Machine-learning estimates, not calculations

According to estimated r²SCAN+rVV10, Sc5Ge3(0001)/FePd(001) has a work of separation of 3.34 J/m².
At the estimated r²SCAN+rVV10 level, Na(110)/VRh3(111) shows a work of separation of 1.63 J/m².
According to estimated r²SCAN+rVV10, Pnma PrScO3(100) on P-4m2 CdZnTe2(100) [zincblende (110)] has a work of separation of 0.56 J/m².
At the estimated r²SCAN+rVV10 level, β-W(100)/SrCO3(101) (remark: this method failed a lab check: work of separation) shows a work of separation of 1.26 J/m².
At the estimated r²SCAN+rVV10 level, Te(10-10)/Na2HgO2(001) shows a work of separation of 0.22 J/m².
According to estimated r²SCAN+rVV10, NiSi(001)/MoO3(100) (remark: this method failed a lab check: work of separation) has a work of separation of 1.57 J/m².
At the estimated r²SCAN+rVV10 level, Os(10-10)/FeB(210) shows a work of separation of 4.78 J/m².
According to estimated r²SCAN+rVV10, P63/mmc Zr(0001) on F-43m InP(110) (remark: this method failed a lab check: work of separation) has a work of separation of 2.85 J/m².